# Output of a DFT surrogate for possibly hypothetical materials (not calculations)

ε-Au3In, (100) slab
functional: ML-r2SCAN
work function: 4.81 eV

BaPt3In5Ga (Pmmn), (010) slab
functional: ML-r2SCAN+rVV10
work function: 3.66 eV

Gd5GeTe4 (I4/m), (310) surface
functional: ML-r2SCAN+rVV10
work function: 3.12 eV

MgNiSc2 (P21/c), (10-1) slab
functional: ML-r2SCAN
work function: 3.30 eV